Estimates, from a fitted model

Columns: ML-estimated band gap [eV]; ML-estimated static dielectric constant
Ag3BaLi7S6 2.90, 10.9
GaTa4Se7.8O0.2 0.06, 16.3
dysprosium indium sulfide (Dy3InS6) 2.07, 17.7
CaAg2GeS4 1.92, 12.0
TlSbAs2S5 1.86, 34.5
CsCuGeSe3 1.48, 9.4
Al3.6In0.4SiC4 2.30, 15.0
magnesium cadmium mercury selenide (MgCd2HgSe4) 1.59, 10.8
Sn0.85Ge0.15Se 0.86, 37.2
GeHgNb2STe3 0.53, 29.5
iron iridium sulfide (Fe0.402Ir0.268S2) 1.22, 14.0
lead mercury bromide (Pb2.94Hg0.06Br4) 2.72, 35.3
Bi2CsS4 1.28, 38.6
Cs2I6Se 1.30, 9.0
Te0.96S0.04 0.41, 40.6
PrY3S5.88Te0.12 2.19, 17.8
I4/mmm La2O5Se2Zr2 2.44, 24.4
aluminum indium nitride (Al0.53In0.47N) 2.97, 10.2
Gd0.1Pr0.9B3O6 6.83, 9.2
yttrium zinc selenide (Y2ZnSe4) 1.81, 12.7
Ag9P2RbS10 2.23, 10.2
Ca8MnNi3O22W3 2.40, 19.7
P-1 CrC4BrO5 2.79, 4.08
RbFe0.12B2.88CdO6 3.30, 6.0